| Compound | Space group | Method | Δn |
|---|---|---|---|
| monoclinic V2In2O7 | Cm | ML-DFT (r2SCAN) | 0.283 |
| monoclinic InZnAgSe3 | Cm | ML-DFT (r2SCAN) | 0.041 |
| tetragonal lanthanum fluoride sulfide | P4/nmm | ML-hybrid DFT (HSE06) | 0.216 |
| CsNaReH9 | Pnma | ML-DFT (r2SCAN) | 0.011 |
| Be2Sn2Ge4Sb3As9 | P21/c | ML-r²SCANh, of the electrons alone, at long wavelengths | 0.205 |
| orthorhombic SrCl2O2 | Fmm2 | ML-HSE06, of the electrons alone, at long wavelengths | 0.222 |
| CsScS2 | R-3m | ML-hybrid DFT (HSE06) | 0.171 |
| BaInGaTe4 | P4/nbm | ML-r²SCAN and r²SCAN+rVV10 | 0.367 |
| triclinic GeTiO4 | P-1 | ML-DFT (r2SCAN) | 0.182 |
| monoclinic ScAgSrO3 | P2_1/m | ML-hybrid DFT (HSE06) | 0.084 |
| orthorhombic ZrCr2O8 | Pmn2_1 | ML-hybrid DFT (HSE06) | 0.069 |
| orthorhombic digold trioxide | Pbcn | ML-r²SCANh, of the electrons alone, at long wavelengths | 0.659 |